formula; theory; remark; work of separation [J/m²]
cubic LiBr(110) on tetragonal MnF2(100); ML-r²SCAN+rVV10; this method failed a lab check; 0.5
F-43m GaSb(110) on I4/mmm Rb2CaH4(001); ML-r²SCAN+rVV10; this method failed a lab check; 0.2
P4/nmm LaCuOS(102) on Fm-3m CrN(100); ML-r²SCAN+rVV10; this method failed a lab check; 1.4
monoclinic Ni3Sn4(001) on cubic Ba2MgWO6(100); ML-r²SCAN+rVV10; this method failed a lab check; 1.2
fcc Cu(111) on SiO2(100) (P4_12_12); ML-r²SCAN+rVV10; this method failed a lab check; 2.0
hexagonal TaSi2(0001) on β-TeO3(0001); ML-r²SCAN+rVV10; this method failed a lab check; 5.5
orthorhombic GeSe(100) on tetragonal SnO2(110); ML-r²SCAN+rVV10; this method failed a lab check; 0.7
Pm-3m RbMnF3(100) on P42/mnm MgF2(101), fit 3; ML-r²SCAN+rVV10; this method failed a lab check; 0.9
I4/mcm Hf2Ge(211) on Pm-3m YPd3(100); ML-r²SCAN+rVV10; this method failed a lab check; 4.0
bct In(110) on trigonal GaPO4(10-12), coincidence cell 2; ML-r²SCAN+rVV10; this method failed a lab check; 1.2
cubic KBr(110) on rhombohedral Al2O3(01-12); ML-r²SCAN+rVV10; this method failed a lab check; 0.5
tetragonal MgF2(100) on tetragonal ZnGeP2(101); ML-r²SCAN+rVV10; this method failed a lab check; 0.3
I-42d CuPN2(110) on P63/mmc InSe(0001); ML-r²SCAN+rVV10; this method failed a lab check; 0.3
F-43m InSb(110) on R-3m CuAlO2(01-12), fit 2; ML-r²SCAN+rVV10; this method failed a lab check; 0.5
I4/mmm In(110) on P42/mnm MgF2(100); ML-r²SCAN+rVV10; this method failed a lab check; 0.2
Pa-3 PtP2(100) on P-3m1 PtTe2(0001); ML-r²SCAN+rVV10; this method failed a lab check; 0.8
Fm-3m TaC(100) on Cmc21 Al4CO4(010); ML-r²SCAN+rVV10; this method failed a lab check; 1.0
orthorhombic Mo2C(010) on cubic Mg2Si(110); ML-r²SCAN+rVV10; this method failed a lab check; 2.8
Fm-3m Ag(100) on I4/mcm BaTe2(100); ML-r²SCAN+rVV10; this method failed a lab check; 1.0
trigonal SrMg2Sb2(0001) on cubic NaF(100), coincidence cell 2; ML-r²SCAN+rVV10; this method failed a lab check; 0.5
tetragonal CuAl2(110) on α-GaF3(10-14); ML-r²SCAN+rVV10; this method failed a lab check; 1.6
Cu3Au-type HfIr3(100) on cubic BaSnO3(100), coincidence cell 3; ML-r²SCAN+rVV10; this method failed a lab check; 3.3
body-centered cubic Na(111) on cubic CdS(111)A; ML-r²SCAN+rVV10; this method failed a lab check; 1.1
P-62m NaO(10-10) on P63/mmc Li3As(0001); ML-r²SCAN+rVV10; this method failed a lab check; 1.4